Surrogate-model predictions

| crystal | method | remark | work of separation [J/m²] |
|---|---|---|---|
| tetragonal Ta₂Ni(110)/hexagonal CaAgAs(101̄0) interface | ML-r2SCAN+rVV10 | this method failed a lab check: work of separation | 3.09 |
| Pm-3m LuMg(100) on P-3m1 MgCl2(0001) | ML-r2SCAN+rVV10 | this method failed a lab check: work of separation | 0.28 |
| tetragonal Hf₃Te₂(001)/triclinic HfZrO₄(101) [baddeleyite (-101)] interface | ML-r2SCAN+rVV10 | this method failed a lab check: work of separation | 0.37 |
| In(101) on NaF(110) (rock salt structure) | ML-r2SCAN+rVV10 | this method failed a lab check: a work of adhesion's change between two substrates | 0.44 |